Surrogate-model predictions

| Formula | Functional | Remark | Work of separation [J/m²] |
|---|---|---|---|
| MgBe2N2(10-11)/LaYO3(100) junction | surrogate r2SCAN+rVV10 | - | 1.15 |
| AgMg(110) on S-ended Ti2SC(0001) (211 MAX structure) | surrogate r2SCAN+rVV10 | this method has passed no lab check, and failed one on pairs that react | 1.83 |
| hexagonal CdSe(10-10)/AuBr(001) junction | surrogate r2SCAN+rVV10 | - | 0.23 |
| CuZn(110) on BeAl2O4(101) (olivine structure) | surrogate r2SCAN+rVV10 | this method failed a lab check: a work of adhesion's change between two substrates | 0.88 |
| Pm-3m CsPbCl3(100) on P-3m1 Nd2O2Se(01-11) | surrogate r2SCAN+rVV10 | - | 0.62 |
| NaCl(110)/YCrO3(001) junction | surrogate r2SCAN+rVV10 | - | 1.22 |
| Pnnm PtGe2(110) on Pm-3m BaNbO3(100) | surrogate r2SCAN+rVV10 | - | 1.28 |
| HfN(100)/TiAl(001) junction | surrogate r2SCAN+rVV10 | - | 3.32 |
| MoP2(010)/LaZn5(11-21) junction | surrogate r2SCAN+rVV10 | - | 2.04 |
| Ta2B(101)/CaTi2O4(010) junction | surrogate r2SCAN+rVV10 | - | 3.1 |
| interface between V(110) and VSi2(11−21) | surrogate r2SCAN+rVV10 | this method has passed no lab check, and failed one on pairs that react | 4.59 |
| NiSi(011)/CoAl(100) junction | surrogate r2SCAN+rVV10 | - | 5.04 |
| Pd3Sn(100)/Cu(110) junction | surrogate r2SCAN+rVV10 | - | 3.42 |
| NbC(100)/KAs(001) junction | surrogate r2SCAN+rVV10 | this method failed a lab check: work of separation | 0.47 |
| ZrTe(11-20)/K(110) junction | surrogate r2SCAN+rVV10 | - | 0.61 |
| TmTl(100)/Cr(111) junction | surrogate r2SCAN+rVV10 | - | 3 |
| Ir(110)/TmMg(100) junction | surrogate r2SCAN+rVV10 | - | 4.98 |
| NaI(100)/ScNiSb(110) junction | surrogate r2SCAN+rVV10 | - | 0.46 |
| B6As(10-11)/HgCdO2(11-1) junction | surrogate r2SCAN+rVV10 | - | 2.33 |
| P6/mmm YGa2(10-11) on Pmc21 AlGaN2(010) [wurtzite (10-10)] | surrogate r2SCAN+rVV10 | this method failed a lab check: work of separation | 1.82 |
| I4/m Nb5Se4(100) on F-43m BeS(110) | surrogate r2SCAN+rVV10 | this method failed a lab check: work of separation | 0.67 |
| Fm-3m Al(111) on P42/mnm GeO2(100) | surrogate r2SCAN+rVV10 | this method failed a lab check: work of separation | 1.67 |
| ZrC(100)/TaS3(10-2) junction | surrogate r2SCAN+rVV10 | - | 1.02 |
| Mg(0001)/RbN3(100) junction | surrogate r2SCAN+rVV10 | this method failed a lab check: work of separation | 0.44 |